{"formula": "Lu3Cu3Sb4", "sg": "I-43d", "case": "(110) surface", "xc": "ML-DFT (r2SCAN)", "E_vac − E_VBM [eV]": 4.5}
{"formula": "a-SiO2/a-HfO2 heterostructure with a ternary oxide interlayer of 75 cation% P and 25 cation% Ra", "xc": "ML-DFT (r2SCAN)", "remark": "a learned potential made the glass; this method failed a lab check; the HfO2 is largely crystalline", "shift in threshold voltage [V]": -0.76}
{"formula": "Cd(0001) on LiCl(110) (rock salt structure)", "xc": "ML-r2SCAN+rVV10 with HSE06 band edges", "ΦBn [eV]": 3.7}
{"formula": "β-Al0.25In0.5Ga1.25O3–β-(Al0.75Ga0.25)2O3 heterointerface (substrate: β-Ga2O3(010))", "xc": "an ML model of a dielectric-dependent hybrid with spin–orbit coupling", "remark": "this method failed a lab check", "valence band offset (β-Al0.25In0.5Ga1.25O3 relative to β-Al1.5Ga0.5O3) [eV]": 0.3}
{"formula": "orthorhombic LaZr3N4 (lanthanum zirconium nitride)", "sg": "Cmmm", "case": "(001) slab", "xc": "ML-DFT (r2SCAN)", "surface energy per unit area [J/m2]": 1.2}
{"formula": "tetragonal SrFeHg2C13 (strontium iron mercury carbide)", "sg": "P4/nmm", "xc": "ML-hybrid DFT (HSE06)", "predicted band-gap energy [eV]": 0.5}
{"formula": "Sr2Ni3N2", "sg": "Fmmm", "xc": "ML-DFT (r2SCAN)", "bulk modulus [GPa]": 92}
{"formula": "ZrTm3", "sg": "P63/mmc", "case": "(0001) surface", "xc": "ML-DFT (r2SCAN)", "surface energy per unit area [J/m2]": 1.3}
{"formula": "Re in Cu at 450 K", "xc": "ML-DFT (r2SCAN)", "ΔG_seg at grain boundaries [eV]": -0.3}
{"formula": "a-WBP (atomic ratio W:B:P = 57:25:18)", "xc": "ML-DFT (r2SCAN)", "remark": "a learned potential made the glass", "gravimetric density [g/cc]": 14.3}
{"formula": "tetragonal BaGe (barium germanide)", "sg": "I41/amd", "xc": "ML-r2SCAN+rVV10", "shear modulus [GPa]": 21}
{"formula": "tetragonal RuSe2 (ruthenium selenide)", "sg": "I4/mcm", "case": "(101) slab", "xc": "ML-DFT (r2SCAN)", "surface energy per unit area [J/m2]": 0.7}